Estimated by a model fitted to DFT

1. rutile (titanium dioxide), substitutional germanium on the titanium site adjacent to interstitial nickel: ML-predicted HSE06 hybrid DFT (remark: shallow levels aren't counted) ε(+/0) − Ev 2.75 eV